Surrogate-model predictions for known or invented materials (not simulated directly)

At the ML-r2SCAN level, NASICON-type LiO12P3Zr2 [R-3c] shows a bulk modulus of 106 GPa.
According to ML-r2SCAN, amorphous SiAlBOx (Si:Al:B = 52:33:15) (remark: a learned potential made the glass) has a static dielectric constant of 4.7.
According to ML-r2SCAN+rVV10, Fm-3m SrO(100) on F-43m LuNiSb(110) (remark: this method failed a lab check) has a work of separation of 1.0 J/m².
According to ML-r2SCAN, the TiRu/AlGaAs2(110) interface has an interface energy of 1.2 J/m².
According to ML-r2SCAN, Au3BaSr3 [Cmcm] has an energy of formation of -0.7 eV/atom.
According to ML-r2SCAN+U, GdLaO6Te [I4/m] has a mean electron mass of 0.7 m_e.
According to ML-r2SCAN, BaLaO5Sb [P-1] (evaluated at temperature T = 300 K) has an isotopically pure lattice thermal conductivity of 2.4 W/(m K).
At the ML model of the study of a defect (r2SCAN+rVV10, against HSE06's band edges) level, tantalum substituting for sulfur (TaS) in As4S4 [P21/c] (remark: further charges may be stable) shows a defect's formation energy in mid-gap, under the growth that favours it of 4.2 eV.
At the ML-PBEsol level, TaRhIr2 [P4/mmm] shows an estimated band gap of 0.0 eV.
According to ML-r2SCAN+rVV10, MoC(10-10) [P-6m2] on top of CuScO2(10-10) [P63/mmc] (remark: this method failed a lab check) has a work of separation of 1.4 J/m².
At the ML-r2SCAN+rVV10 level, Nd2Al4Ag6Te9S3 [C2] shows a hole mass of 0.7 m_e.
At the ML-r2SCAN+rVV10 level, Cr9GaHfSe24Te [P3m1] shows a plasma frequency of 1.0 eV.
At the ML-r2SCAN with HSE06 band edges level, the TiN/GaN(000-1) interface (remark: this method failed a lab check) shows an electron barrier of 0.3 eV.
At the ML-HSE06 + spin-orbit coupling level, an Al0.0625Ga0.9375As0.9375Sb0.0625/Al0.125Ga0.875As0.75P0.25 heterostructure, strained to Ge (110) (remark: this method failed a lab check) shows an electron barrier from the first layer into the second of 0.1 eV.
According to ML-r2SCAN, CaCo2GeO6 [P21] has a bulk modulus of 156 GPa.
According to ML-r2SCAN+rVV10 with HSE06 band edges, Cu3Au(111) on LiF(001) (rock salt structure) has an electron barrier of 6.4 eV.